Predictions of a model fitted to DFT for possibly hypothetical materials.

With ML-r2SCAN, we obtain for a pair of P_Co and Co_P antisite defects in Co$_{3}$YP$_{2}$ (C2/m) (charge: 0) an energy to exchange two nearby atoms of 3.22 eV.
With ML-r2SCAN, we obtain for ZnMoMn$_{6}$ (Amm2) an estimated band gap of 0.00 eV.
With ML-r²SCAN+rVV10, we obtain for IrSrO$_{4}$ (I4$_{1}$/a) a mean linear thermal expansion at 300 K of 8.9 ppm/K.
Calculations on K2TlFeF6 (Fm-3m) with ML-HSE06 yield an electronic permittivity of 2.43.
Calculations on a V$_\text{Li}^{×}$ center in ordered Na$_{0.5}$Li$_{0.5}$Si (C2/c) (Li-rich conditions) with ML-r2SCAN yield a formation energy of 1.52 eV.
With ML-r²SCAN+U, we obtain for Mn$_{2}$BiSbO$_{6}$ (Pnma) a formation energy of -1.73 eV/atom.
Calculations on Ga$_{0.25}$In$_{0.75}$As/AlAs grown on Al$_{0.0625}$Ga$_{0.9375}$Sb(001) with ML-HSE06 + SOC (remark: this method failed a lab check) yield an electron barrier from the first layer into the second of 0.79 eV.
With ML-r2SCAN, we obtain for LaMg2Mn4Al6 (P4/mmm) an estimated band gap of 0.00 eV.